Surrogate-model predictions

ML-HSE06 predicts that K on Al's site next to Si on Al's site in theta-Al2O3 has a binding energy (positive if they attract) (Fermi level at mid-gap) of 1.31 eV.
ML-HSE06 predicts that the nearest-neighbour pair of Lu on the Hf sublattice and an empty Hf lattice site in monoclinic HfO2 has a binding energy (positive if they attract) (Lu_Hf(-1) + v_Hf(+1) → Lu_Hf–v_Hf(0)) of 0.6 eV.
ML-HSE06 gives C on Ga's site next to Sb on Ga's site in wurtzite GaN (P63mc) a charge-conserving binding energy for C_Ga(+1) + Sb_Ga(+2) + 2 e⁻ → C_Ga–Sb_Ga(+1) of 1.26 eV.
estimated HSE06 gives the As_O-S_O complex in wurtzite ZnO (P63mc) a binding energy (positive if they attract) (between neutral defects) of 0.33 eV.
ML-predicted HSE06 gives a complex of boron replacing a carbon atom and lutetium substituting for silicon in 4H-SiC a binding energy associated with B_C(-1) + Lu_Si(-1) → B_C–Lu_Si(-2) of -0.98 eV.
ML-HSE06 predicts that interstitial Cu as a nearest neighbour of the H interstitial in α-quartz SiO2 has a binding energy (positive if they attract) (Cu_i(+1) + H_i(-1) → Cu_i–H_i(0)) of 2.32 eV.
ML-estimated HSE06 gives Cu on Zr's site next to Nb on Zr's site in monoclinic ZrO2 (P21/c) a pair binding energy for a Fermi level at the conduction band's bottom of -0.34 eV.